Surrogate-model predictions

Task: estimate the estimated HSE06 result for the Cl_C-Na_i complex in 4H-SiC.
Answer: binding energy (Fermi level at the valence band's top) -1.29 eV

Task: estimate the ML-HSE06 result for F on the O sublattice in the first coordination shell of Na substituting for Hf in monoclinic HfO2 [P21/c] (remark: shallow levels aren't counted).
Answer: (+1/0) level measured from the valence band maximum 0.61 eV

Task: estimate the ML-predicted HSE06 result for W on the Al site paired with interstitial C in sapphire (Al2O3).
Answer: pair binding energy at total charge +1 1.62 eV

Q: What does surrogate HSE06 give for Zr_i carrying total charge +1 in Si (diamond-cubic)?
A: The rate-limiting migration barrier is 2.43 eV.